Surrogate-model predictions

According to surrogate HSE06 hybrid DFT, the La-Ni pair (LaY–NiY) in cubic Y2O3 (remark: shallow levels aren't counted) has a charge-state transition level (+1/0) under the CBM of 4.75 eV.
At the estimated HSE06 hybrid DFT level, the As-Lu pair (AsO–LuSi) in quartz (SiO2) in P3221, #154 (remark: shallow levels aren't counted) shows a charge-state transition level (+1/0) under the CBM of 4.97 eV.
At the ML-estimated HSE06 hybrid DFT level, Re on Sn's site next to a vacancy of O in alpha-SnO in P4/nmm (remark: shallow levels aren't counted) shows a charge-state transition level (+2/+1) referenced to the VBM of 0.4 eV.
According to ML-estimated HSE06 hybrid DFT, Mo on Ga's site next to Y on Ga's site in beta-Ga2O3 in C2/m (remark: shallow levels aren't counted) has a charge-state transition level (+3/+2) under the CBM of 2.83 eV.
According to ML-HSE06 hybrid DFT, the As-B pair (AsO–BGe) in alpha-quartz GeO2 (remark: shallow levels aren't counted) has a charge-state transition level (−1/−2) referenced to the VBM of 4.78 eV.
According to surrogate HSE06 hybrid DFT, the Cu-Fe pair (CuZr–FeZr) in monoclinic ZrO2 in P21/c, #14 has an E_bind (Cu_Zr⁻¹ + Fe_Zr⁻¹ → (Cu_Zr–Fe_Zr)⁻², isolated defects minus complex) of 0.32 eV.
According to estimated r2SCAN meta-GGA, F migration by the interstitial mechanism in ZnSe in F-43m (zinc-blende, charge +1) has a migration barrier of 1.24 eV.
According to surrogate HSE06 hybrid DFT, the Al-Fe pair (AlGa–FeGa) in InGaZnO4 in P2/m, #10 (ordered alloy) (remark: shallow levels aren't counted) has a charge-state transition level (0/−1) referenced to the VBM of 2.76 eV.
At the estimated HSE06 hybrid DFT level, the Be-Cl pair (BeC–ClC) in cubic diamond (C) shows an E_bind (Be_C⁻² + Cl_C⁺² → (Be_C–Cl_C)⁰, isolated defects minus complex) of 5.72 eV.
According to ML-estimated HSE06 hybrid DFT, the Ti-F pair (Ti_Si–F_i) in diamond cubic Si in Fd-3m, #227 (remark: shallow levels aren't counted) has a charge-state transition level (+1/−1) referenced to the VBM of 0.82 eV.
At the ML-HSE06 hybrid DFT level, the Mg-Mo pair (MgAl–MoAl) in wurtzite AlN shows an E_bind (neutral defects, isolated defects minus complex) of 3.31 eV.
According to ML-HSE06 hybrid DFT, Bi on Ge's site next to O on Ge's site in diamond-cubic Ge in Fd-3m has an E_bind (Bi_Ge⁺¹ + O_Ge⁰ → (Bi_Ge–O_Ge)⁺¹, isolated defects minus complex) of 1.23 eV.
According to surrogate HSE06 hybrid DFT, the Ta-K pair (Ta_Hf–K_i) in monoclinic HfO2 in P21/c, #14 has an E_bind (Ta_Hf⁰ + K_i⁺¹ → (Ta_Hf–K_i)⁺¹, isolated defects minus complex) of 0.19 eV.
According to ML-estimated HSE06 hybrid DFT, the Sn-Cr pair (Sn_Ge–Cr_i) in zinc-blende Si0.5Ge0.5 (ordered alloy) has an E_bind (n-type limit, EF = Ec, isolated defects minus complex) of 0.12 eV.
According to surrogate HSE06 hybrid DFT, the Cl-Fe pair (Cl_C–Fe_i) in 4H-SiC has an E_bind (p-type limit, EF = Ev, isolated defects minus complex) of -2.11 eV.
According to ML-predicted HSE06 hybrid DFT, Na on Ga's site next to a vacancy of Ga in CuAu-I ordered InGaAs2 in P-4m2 (an ordered alloy) (remark: shallow levels aren't counted) has a charge-state transition level (0/−1) under the CBM of 0.55 eV.
At the ML-predicted r2SCAN meta-GGA level, interstitial Ta diffusion in wurtzite BeO (3+ charge state) shows a migration barrier of 2.01 eV.
According to ML-predicted r2SCAN meta-GGA, V_N-mediated Pt_N diffusion in rock-salt TiN has a migration barrier of 3.59 eV.
According to surrogate HSE06 hybrid DFT, the Ba-Mn pair (BaGa–MnGa) in wurtzite GaN in P63mc, #186 (remark: shallow levels aren't counted) has a charge-state transition level (+1/0) referenced to the VBM of 0.89 eV.
At the ML-estimated HSE06 hybrid DFT level, the F-Te pair (FO–TeO) in B4 ZnO shows an E_bind (neutral defects, isolated defects minus complex) of 0.19 eV.
At the estimated HSE06 hybrid DFT level, P migration by the interstitial mechanism in La2O3 in P-3m1 (hexagonal, charge +1) shows a migration barrier of 1.21 eV.
According to surrogate HSE06 hybrid DFT, K on Ga's site next to La on Ga's site in zinc-blende GaAs in F-43m has an E_bind (neutral defects, isolated defects minus complex) of 0.29 eV.
According to estimated HSE06 hybrid DFT, the Mn-O pair (Mn_Ca–O_i) in fluorite CaF2 has an E_bind (Mn_Ca⁺² + O_i⁺¹ → (Mn_Ca–O_i)⁺³, isolated defects minus complex) of -0.59 eV.
According to ML-estimated HSE06 hybrid DFT, the Se-H pair (Se_N–H_i) in hexagonal BN has an E_bind (Se_N⁺¹ + H_i⁻¹ → (Se_N–H_i)⁰, isolated defects minus complex) of 2.07 eV.
At the ML-HSE06 hybrid DFT level, interstitial Ge diffusion in garnet Y3Al5O12 (4+ charge state) shows a migration barrier of 1.37 eV.
At the ML-r2SCAN meta-GGA level, interstitial As diffusion in tetragonal SrTiO3 (5+ charge state) shows a migration barrier of 1.56 eV.
At the ML-estimated HSE06 hybrid DFT level, the Al-Ca pair (AlSi–CaSi) in sinoite (Si2N2O) shows an E_bind (Al_Si⁻¹ + Ca_Si⁰ → (Al_Si–Ca_Si)⁻¹, isolated defects minus complex) of 0.51 eV.
At the ML-predicted HSE06 hybrid DFT level, interstitial Mo diffusion in zinc-blende GaSb (3+ charge state) shows a migration barrier of 1.57 eV.
At the ML-HSE06 hybrid DFT level, the Ba-Cl pair (BaTi–ClO) in anatase TiO2 shows an E_bind (Ba_Ti⁰ + Cl_O⁺¹ → (Ba_Ti–Cl_O)⁺¹, isolated defects minus complex) of 0.46 eV.
According to estimated HSE06 hybrid DFT, the Lu-N pair (LuIn–NO) in c-In2O3 has an E_bind (Lu_In⁰ + N_O⁺² → (Lu_In–N_O)⁺², isolated defects minus complex) of 0.11 eV.
According to estimated HSE06 hybrid DFT, V_Zn-mediated Be_Zn diffusion in zinc-blende ZnS (2- charge state) has a migration barrier of 1.58 eV.
According to ML-estimated HSE06 hybrid DFT, the Be-Na pair (Be_Si–Na_i) in β-Si3N4 in P63/m, #176 has an E_bind (p-type limit, EF = Ev, isolated defects minus complex) of 0.68 eV.